Estimates from a network trained on simulations for real and hypothetical materials (not calculations).

Task: estimate the ML-r2SCAN+rVV10 result for Pt(111) on TaN(11−20) (ε-TaN structure) (remark: this method failed a lab check).
Answer: work of separation (WoS) 2.6 J m⁻²

Q: What does ML-r2SCAN+rVV10 give for V-ended V3Si(001) with a NiAl(110) overlayer (remark: this method failed a lab check)?
A: The work of separation (WoS) is 3.6 J m⁻².

Task: estimate the ML-r2SCAN+rVV10 result for KBr(001) with a Pb(001) overlayer (remark: this method failed a lab check).
Answer: work of separation (WoS) 0.2 J m⁻²

Q: What does ML-r2SCAN+rVV10 give for Zr-ended SrZrO3(010) with a Tl(0001) overlayer (remark: this method failed a lab check)?
A: The work of separation (WoS) is 0.6 J m⁻².

Q: What does ML-r2SCAN+rVV10 give for Rh(001) on Al-ended Ti2AlN(0001) (211 MAX structure) (remark: this method failed a lab check)?
A: The work of separation (WoS) is 5.5 J m⁻².

Task: estimate the ML-r2SCAN+rVV10 result for CaMoO4(001) with a Sc(0001) overlayer (remark: this method failed a lab check).
Answer: work of separation (WoS) 3.3 J m⁻²

Task: estimate the ML-r2SCAN+rVV10 result for Pt(001) on La2SiO5(−101) (X1 oxyorthosilicate structure) (remark: this method failed a lab check).
Answer: work of separation (WoS) 1.3 J m⁻²

Q: What does ML-r2SCAN+rVV10 give for Fe(110) on TaN(10−11) (ε-TaN structure) (remark: this method failed a lab check)?
A: The work of separation (WoS) is 3.7 J m⁻².

Task: estimate the ML-r2SCAN+rVV10 result for CaF2(110) with a Pt(111) overlayer (remark: this method failed a lab check).
Answer: work of separation (WoS) 0.6 J m⁻²

Task: estimate the ML-r2SCAN+rVV10 result for V2C(111) with a TiN(001) overlayer (remark: this method failed a lab check).
Answer: work of separation (WoS) 3.0 J m⁻²

Q: What does ML-r2SCAN+rVV10 give for Al2SiO5(101) with a Rh(001) overlayer (remark: this method failed a lab check)?
A: The work of separation (WoS) is 1.1 J m⁻².

Task: estimate the ML-r2SCAN+rVV10 result for ZnWO4(010) with a Sb(0001) overlayer (remark: this method failed a lab check).
Answer: work of separation (WoS) 0.3 J m⁻²

Q: What does ML-r2SCAN+rVV10 give for Ni2Si(210) with a CuPd(110) overlayer (remark: this method failed a lab check)?
A: The work of separation (WoS) is 3.7 J m⁻².

Q: What does ML-r2SCAN+rVV10 give for KBr(110) with a Pb(001) overlayer (remark: this method failed a lab check)?
A: The work of separation (WoS) is 0.2 J m⁻².

Q: What does ML-r2SCAN+rVV10 give for YAlO3(001) with a Na(110) overlayer (remark: this method failed a lab check)?
A: The work of separation (WoS) is 0.7 J m⁻².

Q: What does ML-r2SCAN+rVV10 give for K-ended KMgF3(001) with a Pt3Sn(111) overlayer (remark: this method failed a lab check)?
A: The work of separation (WoS) is 0.4 J m⁻².

Q: What does ML-r2SCAN+rVV10 give for Mg2SiO4(100) with a Ni(001) overlayer (remark: this method failed a lab check)?
A: The work of separation (WoS) is 1.3 J m⁻².

Task: estimate the ML-r2SCAN+rVV10 result for WSi2(001) with a Sn(100) overlayer (remark: this method failed a lab check).
Answer: work of separation (WoS) 1.7 J m⁻²

Task: estimate the ML-r2SCAN+rVV10 result for MoN(10−10) with a NiAl(110) overlayer (remark: this method failed a lab check).
Answer: work of separation (WoS) 2.3 J m⁻²

Task: estimate the ML-r2SCAN+rVV10 result for PbF2(110) with a Sr(111) overlayer (remark: this method failed a lab check).
Answer: work of separation (WoS) 1.9 J m⁻²

Task: estimate the ML-r2SCAN+rVV10 result for YVO4(110) with a Mo(110) overlayer (remark: this method failed a lab check).
Answer: work of separation (WoS) 1.7 J m⁻²

Q: What does ML-r2SCAN+rVV10 give for CoAl(110) on LaPO4(001) (monazite structure) (remark: this method failed a lab check)?
A: The work of separation (WoS) is 0.8 J m⁻².

Task: estimate the ML-r2SCAN+rVV10 result for W2B(101) with a Mo(110) overlayer (remark: this method failed a lab check).
Answer: work of separation (WoS) 5.4 J m⁻²

Task: estimate the ML-r2SCAN+rVV10 result for TiAl(101) on TiN(001) (rock salt structure) (remark: this method failed a lab check).
Answer: work of separation (WoS) 2.2 J m⁻²

Task: estimate the ML-r2SCAN+rVV10 result for MoO2(010) with a Pb(001) overlayer (remark: this method failed a lab check).
Answer: work of separation (WoS) 0.5 J m⁻²

Task: estimate the ML-r2SCAN+rVV10 result for Re-ended ReB2(0001) with a Pd(001) overlayer (remark: this method failed a lab check).
Answer: work of separation (WoS) 5.0 J m⁻²

Q: What does ML-r2SCAN+rVV10 give for Al-ended Nb2AlC(0001) with a Ni(111) overlayer (remark: this method failed a lab check)?
A: The work of separation (WoS) is 4.4 J m⁻².

Task: estimate the ML-r2SCAN+rVV10 result for LaScO3(010) with a Ca(001) overlayer (remark: this method failed a lab check).
Answer: work of separation (WoS) 2.0 J m⁻²

Task: estimate the ML-r2SCAN+rVV10 result for TiAl(101) on B2O3(01−11) (trigonal boria structure) (remark: this method failed a lab check).
Answer: work of separation (WoS) 0.6 J m⁻²

Task: estimate the ML-r2SCAN+rVV10 result for Pd(111) on B-ended AlB2(0001) (aluminium diboride structure) (remark: this method failed a lab check).
Answer: work of separation (WoS) 4.1 J m⁻²

Q: What does ML-r2SCAN+rVV10 give for Ti-ended CaTiO3(010) with an Al3Sc(111) overlayer (remark: this method failed a lab check)?
A: The work of separation (WoS) is 1.5 J m⁻².

Q: What does ML-r2SCAN+rVV10 give for baddeleyite-type HfO2(−111) with a Zn(0001) overlayer (remark: this method failed a lab check)?
A: The work of separation (WoS) is 0.6 J m⁻².